| Compound | Symmetry | System | Method | Workfunction [eV] |
|---|---|---|---|---|
| Rh₂Ni₅ | C2/c, monoclinic | (201̄) face | ML-DFT-r2SCAN | 4.9 |